NiTi<sub>3</sub>N (space group Imma); ML-r²SCAN; resistivity times mean free path along best axis 16.2 ×10⁻¹⁶ Ω m²
ZnCu<sub>2</sub>MgLa (space group I-4m2); ML-r²SCAN; resistivity times mean free path along best axis 9.6 ×10⁻¹⁶ Ω m²